Rough figures, taken from calculations and perturbed at random

Crystal; Symmetry; System; Functional; Remark; Result
zinc-blende GaAs; F-43m, No. 216; Ga on the As site neighboring a H interstitial defect; approximate hybrid DFT (HSE06); -; binding energy (positive if they attract) (Ga_As(-2) + H_i(+1) → Ga_As–H_i(-1)) 1.6 eV
monoclinic ZrO2; P21/c; Ge on Zr's site next to interstitial F; approximate hybrid DFT (HSE06); "Ge_Zr–F_i(+2) can rearrange into a lower defect; Ge_Zr–F_i can rearrange into a lower defect; the host may rearrange around Ge_Zr–F_i(+2); F_i(+1) can rearrange into a lower defect; F_i can rearrange into a lower defect"; binding energy (positive if they attract) (Ge_Zr(+1) + F_i(+1) → Ge_Zr–F_i(+2)) -0.21 eV
yttrium oxide (Y2O3); Ia-3, No. 206; S–vacancy pair moving on the O sublattice, bixbyite, net charge 0; approximate DFT (r2SCAN); At the highest saddle the closed shell isn't the lowest electronic state; migration barrier (in all three dimensions) 2.66 eV
m-HfO2; -; Sr substitutional on Hf neighboring a Cu interstitial defect; approximate hybrid DFT (HSE06); the host may rearrange around Sr_Hf–Cu_i(-3); binding energy (positive if they attract) (Sr_Hf(-2) + Cu_i(-1) → Sr_Hf–Cu_i(-3)) 0.12 eV
rutile SnO2; P42/mnm; Sb on Sn's site next to a vacancy of Sn; approximate hybrid DFT (HSE06); "the host may rearrange around Sb_Sn–v_Sn(0); Sb_Sn–v_Sn can rearrange into a lower defect; the host may rearrange around v_Sn(-1); v_Sn can rearrange into a lower defect"; binding energy (positive if they attract) (Sb_Sn(+1) + v_Sn(-1) → Sb_Sn–v_Sn(0)) 1.29 eV
2H-WS2; P63/mmc; C on S's site next to N on S's site; approximate hybrid DFT (HSE06); C_S–N_S(-2) has its parts in two layers; transition level above valence band (-1/-2) 1.18 eV
α-SnO; P4/nmm, No. 129; Ga substitutional on Sn neighboring a H interstitial defect; approximate hybrid DFT (HSE06); -; binding energy (positive if they attract) (Ga_Sn(-1) + H_i(+1) → Ga_Sn–H_i(0)) 1.97 eV
ordered Hf0.5Zr0.5O2; Pc, No. 7; Sr substitutional on Hf neighboring a Ti substitutional on Hf, chemically ordered alloy; approximate hybrid DFT (HSE06); the host may rearrange around Sr_Hf–Ti_Hf(0); transition level above valence band (0/-2) 1.16 eV
α-quartz GeO2; P3121; Al on Ge's site next to N on O's site; approximate hybrid DFT (HSE06); -; binding energy (positive if they attract) (between neutral defects) 1.48 eV
zinc sulfide (ZnS); F-43m, No. 216; Al hopping between interstitial positions, zinc-blende, triply positive; approximate DFT (r2SCAN); In r2SCAN a form with the displaced host atom further from the guest, or the host further rearranged, lies up to 0.3 eV below the lowest compact form; migration barrier (in all three dimensions) 1.7 eV
wurtzite BeO; P63mc; vacancy of Be next to a vacancy of Be; approximate hybrid DFT (HSE06); v_Be–v_Be can rearrange into a lower defect; binding energy (positive if they attract) (v_Be(-1) + v_Be(0) → v_Be–v_Be(-1)) 0.19 eV
wurtzite GaN; -; C substitutional on N neighboring a Fe substitutional on Ga; approximate hybrid DFT (HSE06); -; transition level above valence band (0/-1) 1.62 eV
alpha-quartz SiO2; -; C substitutional on O neighboring a C substitutional on Si; approximate hybrid DFT (HSE06); -; binding energy (positive if they attract) (Fermi level at mid-gap) 2.42 eV
α-Al2O3; R-3c, No. 167; F substitutional on O neighboring a F substitutional on O; approximate hybrid DFT (HSE06); -; binding energy (positive if they attract) (F_O(-1) + F_O(+1) → F_O–F_O(0)) 1.22 eV
TiO2; I41/amd; La migration by the interstitial mechanism, anatase, charge +3; approximate DFT (r2SCAN); -; migration barrier (within the (0 0 1) plane) 1.15 eV
wurtzite AlN; -; O substitutional on N neighboring a Ti substitutional on Al; approximate hybrid DFT (HSE06); -; binding energy (positive if they attract) (Fermi level at the valence band's top) -1.16 eV
zinc oxide (ZnO); P6_3mc, No. 186; Ti hopping between interstitial positions, wurtzite, net charge +4; approximate DFT (r2SCAN); In r2SCAN a form with the displaced host atom further from the guest, or the host further rearranged, lies up to 0.5 eV below the lowest compact form; migration barrier (within the (0 0 1) plane) 1.5 eV
Si2N2O; Cmc21; Zn migration by the interstitial mechanism, orthorhombic, charge 0; approximate DFT (r2SCAN); -; migration barrier (along [0 0 1]) 0.73 eV
beta-SiC; -; B substitutional on C neighboring a B substitutional on C; approximate hybrid DFT (HSE06); -; transition level above valence band (0/-1) 0.97 eV
C-type Sc2O3; -; O-site vacancy neighboring an O-site vacancy; approximate hybrid DFT (HSE06); -; transition level above valence band (+1/0) 4.53 eV
InGaZnO4; P2/m; Sn on In's site next to interstitial O, an ordered alloy; approximate hybrid DFT (HSE06); -; binding energy (positive if they attract) (Sn_In(+1) + O_i(0) → Sn_In–O_i(+1)) 0.45 eV
C; Fd-3m; Sn on C's site next to interstitial C; approximate hybrid DFT (HSE06); "Sn_C–C_i(-1) may not be converged; Sn_C–C_i(-2) may not be converged"; transition level above valence band (-1/-2) 5.14 eV
hexagonal La2O3; P-3m1; Hf on La's site next to interstitial O; approximate hybrid DFT (HSE06); the host may rearrange around Hf_La–O_i(-3); transition level above valence band (-1/-3) 5.02 eV
BN; F-43m, No. 216; Pd hopping between interstitial positions, zinc-blende, net charge 0; approximate DFT (r2SCAN); -; migration barrier (in all three dimensions) 2.35 eV
lanthanum aluminum oxide (LaAlO3); R-3c, No. 167; Fe hopping between interstitial positions, rhombohedral, net charge 0; approximate hybrid DFT (HSE06); "At the highest saddle the closed shell isn't the lowest electronic state; If the spin changes on the way, to 2 unpaired electrons, the barrier in r2SCAN could be as low as 1.96 eV; If the spin changes on the way, to 2 unpaired electrons, the barrier in HSE06 could be as low as 1.80 eV"; migration barrier (in all three dimensions) 2.55 eV
beta-Ga2O3; C2/m; Zn on Ga's site next to interstitial Ga; approximate hybrid DFT (HSE06); -; binding energy (positive if they attract) (between neutral defects) 3.9 eV
zinc telluride (ZnTe); F-43m, No. 216; Li hopping between interstitial positions, zinc-blende, singly positive; approximate DFT (r2SCAN); -; migration barrier (in all three dimensions) 0.71 eV
diamond cubic Si; -; substitutional Ge neighboring substitutional Se; approximate hybrid DFT (HSE06); -; binding energy (positive if they attract) (Ge_Si(0) + Se_Si(0) → Ge_Si–Se_Si(0)) 0.16 eV
2H-MoS2; -; W substitutional on Mo neighboring a Mo-site vacancy; approximate hybrid DFT (HSE06); -; binding energy (positive if they attract) (between neutral defects) 0.08 eV
bixbyite In2O3; -; C substitutional on O; approximate hybrid DFT (HSE06); at or just beyond a band edge in HSE06; transition level above valence band (+2/-1) 2.38 eV